crystal; space group; theory; result
Ag₄Cu₃Li₈; I4/mmm, no. 139; ML-DFT-r2SCAN; ħω_p (r²SCAN) 6.22 eV
Cu₅Ni₄Ti; P4/mmm, no. 123; ML-DFT-r2SCAN; Drude plasma frequency 4.00 eV
Ti₅B₉C; Amm2, no. 38; ML-DFT-r2SCAN; Drude plasma frequency 4.09 eV
Co₂Hf₄AsP; Pm, no. 6; ML-DFT-r2SCAN; Drude plasma frequency 2.56 eV
Ca2Sb7GaP3; I-4m2; ML-DFT-r2SCAN; Drude plasma frequency 3.39 eV
La₃SbAs₂; P3̄m1, no. 164; ML-r²SCAN+rVV10; Drude plasma frequency 0.94 eV
I₁₂InC₁₈H₄; C2/m, no. 12; ML-r²SCAN+rVV10; Drude plasma frequency 1.94 eV
InNiCu₂; P3m1, no. 156; ML-DFT-r2SCAN; Drude plasma frequency 6.77 eV